Compound  Space group  Functional  Result
orthorhombic In₂SnGe₂MoO₁₂  P2₁2₁2₁  ML-r2SCAN+rVV10  E(lowest non-FM order) − E(FM) -2 meV per magnetic atom
hexagonal Sr₃AlB₄Mo₄Ir₂  P-6m2  ML-DFT (r2SCAN)  interband imaginary permittivity ε″ at 0.75 eV 30.6
tetragonal ordered Hf₂Mg₀.₅Zn₀.₅Pb₂O₇  P-42₁m  ML-DFT (r2SCAN)  hole density-of-states effective mass 1.93 mₑ
tetragonal Sn₂ZrO₆  P4₂/mnm  ML-hybrid DFT (HSE06)  predicted smallest direct gap 3.94 eV
Li4CoGe2S7  C2  ML-DFT (r2SCAN)  phonon band centre 249 1/cm
LiTaOsSn  F-43m  ML-hybrid DFT (HSE06)  predicted SOC-corrected minimum direct gap 1.97 eV
Sn3Se  P42/n  ML-DFT (r2SCAN)  negative ratio of transverse to axial strain 0.305
MAX-phase Hf₂GeC  -  ML-DFT (r2SCAN)  DOS at the Fermi level (SOC included) 0.350 per eV per atom